| crystal | method | remark | hole barrier from the first layer into the second [eV] |
|---|---|---|---|
| GaAs$_{1-x}$Sb$_{x}$ (x = 0.1875)/In$_{x}$Ga$_{1-x}$As (x = 0.625) heterostructure, pseudomorphic on InP(001) | ML-HSE06 with spin–orbit coupling | this method failed a lab check | 0.2 |
| ZnTe/In0.0625Al0.9375As0.0625P0.9375 on GaAs(001) | ML-HSE06 with spin–orbit coupling | this method failed a lab check | 1.1 |
| In$_{0.75}$Ga$_{0.25}$As$_{0.1875}$P$_{0.8125}$/In$_{0.375}$Al$_{0.625}$As$_{0.6875}$P$_{0.3125}$ heterostructure, pseudomorphic on GaAs(001) | ML-HSE06 with spin–orbit coupling | this method failed a lab check | 0.1 |
| Si$_{0.84375}$Ge$_{0.0625}$Sn$_{0.09375}$/Si$_{1-x}$Ge$_{x}$ (x = 0.3125) heterostructure, pseudomorphic on Si$_{0.5}$Ge$_{0.5}$(001) | ML-HSE06 with spin–orbit coupling | this method failed a lab check | 0.0 |
| In$_{x}$Ga$_{1-x}$As (x = 0.1875)/In$_{x}$Al$_{1-x}$As (x = 0.375) heterostructure, pseudomorphic on In$_{0.625}$Al$_{0.375}$As(001) | ML-HSE06 with spin–orbit coupling | this method failed a lab check | 0.4 |
| Al$_{0.875}$Ga$_{0.125}$As$_{0.625}$P$_{0.375}$/Si heterostructure, pseudomorphic on GaAs(110) | ML-HSE06 with spin–orbit coupling | this method failed a lab check | -0.5 |
| In$_{x}$Ga$_{1-x}$As (x = 0.5)/In$_{0.5625}$Al$_{0.25}$Ga$_{0.1875}$As$_{0.0625}$P$_{0.9375}$ heterostructure, pseudomorphic on GaAs(001) | ML-HSE06 with spin–orbit coupling | this method failed a lab check | 0.7 |
| Al$_{0.0625}$Ga$_{0.9375}$As$_{0.625}$P$_{0.375}$/AlAs$_{0.3125}$P$_{0.625}$Sb$_{0.0625}$ heterostructure, pseudomorphic on Si$_{0.5}$Ge$_{0.5}$(001) | ML-HSE06 with spin–orbit coupling | this method failed a lab check | 0.4 |
| InAs/Zn0.0625Cd0.9375S0.9375Se0.0625 on Hg0.375Mg0.625S(001) | ML-HSE06 with spin–orbit coupling | this method failed a lab check | 1.5 |
| In$_{x}$Al$_{1-x}$As (x = 0.0625)/InAs$_{1-x}$P$_{x}$ (x = 0.8125) heterostructure, pseudomorphic on Si$_{0.03}$Ge$_{0.97}$(001) | ML-HSE06 with spin–orbit coupling | this method failed a lab check | -0.3 |
| Zn$_{x}$Cd$_{1-x}$Se (x = 0.4375)/InP heterostructure, pseudomorphic on InP(001) | ML-HSE06 with spin–orbit coupling | this method failed a lab check | -0.3 |
| In0.4375Ga0.5625As/Al0.125Ga0.875As0.6875Sb0.3125 on InP(001) | ML-HSE06 with spin–orbit coupling | this method failed a lab check | -0.3 |
| In$_{0.0625}$Al$_{0.9375}$As$_{0.6875}$P$_{0.3125}$/In$_{x}$Al$_{1-x}$P (x = 0.75) heterostructure, pseudomorphic on GaAs(001) | ML-HSE06 with spin–orbit coupling | this method failed a lab check | -0.1 |
| AlAs/Ge0.875Sn0.125 on GaAs(001) | ML-HSE06 with spin–orbit coupling | this method failed a lab check | -1.5 |
| Zn$_{x}$Cd$_{1-x}$Se (x = 0.5)/Si$_{0.375}$Ge$_{0.5625}$Sn$_{0.0625}$ heterostructure, pseudomorphic on GaAs(001) | ML-HSE06 with spin–orbit coupling | this method failed a lab check | -1.1 |
| In$_{x}$Ga$_{1-x}$As (x = 0.3125)/In$_{0.125}$Al$_{0.875}$As$_{0.6875}$P$_{0.3125}$ heterostructure, pseudomorphic on GaAs(001) | ML-HSE06 with spin–orbit coupling | this method failed a lab check | 0.7 |
| In$_{x}$Ga$_{1-x}$As (x = 0.75)/In$_{0.5625}$Ga$_{0.4375}$As$_{0.75}$Sb$_{0.25}$ heterostructure, pseudomorphic on InP(110) | ML-HSE06 with spin–orbit coupling | this method failed a lab check | -0.3 |
| In$_{x}$Ga$_{1-x}$As (x = 0.8125)/In$_{x}$Al$_{1-x}$Sb (x = 0.875) heterostructure, pseudomorphic on GaSb(001) | ML-HSE06 with spin–orbit coupling | this method failed a lab check | -0.7 |
| GaAs/In$_{0.125}$Al$_{0.6875}$Ga$_{0.1875}$As$_{0.875}$P$_{0.125}$ heterostructure, pseudomorphic on GaAs(110) | ML-HSE06 with spin–orbit coupling | this method failed a lab check | 0.4 |
| InP$_{1-x}$Sb$_{x}$ (x = 0.0625)/InAs$_{1-x}$P$_{x}$ (x = 0.625) heterostructure, pseudomorphic on InP(001) | ML-HSE06 with spin–orbit coupling | this method failed a lab check | 0.0 |
| Al$_{0.375}$Ga$_{0.625}$As$_{0.9375}$P$_{0.0625}$/Hg$_{x}$Zn$_{1-x}$S (x = 0.625) heterostructure, pseudomorphic on GaAs$_{0.3125}$P$_{0.6875}$(001) | ML-HSE06 with spin–orbit coupling | this method failed a lab check | 0.7 |
| In0.625Ga0.375As/Hg0.0625Mg0.9375S0.9375Te0.0625 on InP(001) | ML-HSE06 with spin–orbit coupling | this method failed a lab check | 1.5 |
| CdSe/GaAs on HgTe(001) | ML-HSE06 with spin–orbit coupling | this method failed a lab check | -1.0 |
| GaAs/In0.375Al0.625As on InP(001) | ML-HSE06 with spin–orbit coupling | this method failed a lab check | 0.5 |
| In0.75Ga0.25As0.4375P0.5625/GaAs0.625Sb0.375 on InP(001) | ML-HSE06 with spin–orbit coupling | this method failed a lab check | -0.6 |
| GaAs0.9375P0.0625/AlAs0.0625P0.9375 on AlAs0.5625P0.4375(001) | ML-HSE06 with spin–orbit coupling | this method failed a lab check | 1.0 |
| GaSb/In$_{0.5625}$Al$_{0.4375}$As$_{0.5}$Sb$_{0.5}$ heterostructure, pseudomorphic on AlSb(110) | ML-HSE06 with spin–orbit coupling | this method failed a lab check | 0.5 |
| Ga$_{0.4375}$Al$_{0.5625}$As$_{0.0625}$P$_{0.9375}$/In$_{x}$Al$_{1-x}$P (x = 0.0625) heterostructure, pseudomorphic on GaP$_{0.9375}$Sb$_{0.0625}$(110) | ML-HSE06 with spin–orbit coupling | this method failed a lab check | 0.2 |
| Al$_{0.375}$Ga$_{0.625}$As$_{0.3125}$P$_{0.375}$Sb$_{0.3125}$/Ge heterostructure, pseudomorphic on Ge(110) | ML-HSE06 with spin–orbit coupling | this method failed a lab check | -0.5 |
| In0.25Al0.125Ga0.625As/GaAs on GaAs(001) | ML-HSE06 with spin–orbit coupling | this method failed a lab check | 0.0 |
| InAs0.3125P0.6875/MgSe on InP(110) | ML-HSE06 with spin–orbit coupling | this method failed a lab check | 1.7 |
| Al0.875Ga0.125As0.0625Sb0.9375/In0.8125Al0.1875As0.875Sb0.125 on GaSb(110) | ML-HSE06 with spin–orbit coupling | this method failed a lab check | 0.2 |